These calculated values have been blurred a little, so none is exact

Within approximate DFT-HSE06, a lithium–fluorine defect pair (Li_Be–F_O) in wurtzite beryllium oxide is found to have a binding energy (positive if they attract) (F_O(-1) + Li_Be(-1) → F_O–Li_Be(-2)) of 0.04 eV.
Hafnium interstitial migration in rhombohedral lithium tantalate (4+ charge state) was studied in approximate DFT-r2SCAN, where its migration barrier (within the (0 0 1) plane) equals 4.18 eV.
Within approximate DFT-HSE06, S on N's site next to Zn on Al's site in wurtzite AlN (P63mc) is found to have a transition level above valence band (+1/0) of 0.5 eV.
N on P's site next to P on In's site in zinc-blende InP (F-43m) was studied in approximate DFT-HSE06, where its binding energy (positive if they attract) (Fermi level at the valence band's top) equals -0.45 eV.
Within approximate DFT-HSE06, a magnesium–beryllium defect pair (Mg_B–Be_B) in c-boron nitride is found to have a transition level above valence band (0/-1) of 0.74 eV.
C on N's site next to C on N's site in Si2N2O (Cmc21) was studied in approximate DFT-HSE06, where its binding energy (positive if they attract) (between neutral defects) equals -0.32 eV.
A fluorine–fluorine defect pair (F_N–F_N) in wurtzite gallium nitride (P63mc, #186) was studied in approximate DFT-HSE06, where its binding energy (positive if they attract) (Fermi level at the valence band's top) equals -1.47 eV.
Boron interstitial migration in bcc tantalum was studied in approximate DFT-r2SCAN, where its migration barrier (in all three dimensions) equals 0.88 eV.
Within approximate DFT-HSE06, a zirconium–lanthanum defect pair (Zr_Hf–La_Hf) in ferroelectric orthorhombic hafnia is found to have a binding energy (positive if they attract) (La_Hf(-1) + Zr_Hf(0) → La_Hf–Zr_Hf(-1)) of -0.34 eV.
Beryllium interstitial migration in zincblende gallium phosphide (2+ charge state) was studied in approximate DFT-r2SCAN, where its migration barrier (in all three dimensions) equals 0.95 eV.
Within approximate DFT-r2SCAN, Fe migration by the interstitial mechanism in Y2O3 (Ia-3) (bixbyite, charge 0, unpaired electrons: 2) is found to have a migration barrier (in all three dimensions) of 1.37 eV.
Hf on La's site next to a vacancy of La in hexagonal La2O3 (P-3m1) was studied in approximate DFT-HSE06, where its transition level below conduction band (-2/-3) equals 0.25 eV.
Within approximate DFT-HSE06, Sr on Hf's site next to Y on Zr's site in HfZrO4 (Pc) (an ordered alloy) (remark: the host may rearrange around Sr_Hf–Y_Zr(+1); the host may rearrange around Sr_Hf(+2)) is found to have a binding energy (positive if they attract) (Sr_Hf(+2) + Y_Zr(-1) → Sr_Hf–Y_Zr(+1)) of 0.37 eV.
Mg on In's site next to Ti on In's site in bixbyite In2O3 (Ia-3) was studied in approximate DFT-HSE06, where its binding energy (positive if they attract) (Mg_In(0) + Ti_In(+1) → Mg_In–Ti_In(+1)) equals 0.21 eV.
Within approximate DFT-HSE06, a tin–nitrogen defect pair (Sn_In–N_O) in IGZO (InGaZnO4) (P2/m, #10) (an ordered alloy) is found to have a binding energy (positive if they attract) (between neutral defects) of 0.86 eV.
Within approximate DFT-HSE06, a copper–carbon defect pair (Cu_i–C_Si) in alpha-quartz silica (remark: C_Si–Cu_i can rearrange into a lower defect) is found to have a transition level above valence band (+1/0) of 4.55 eV.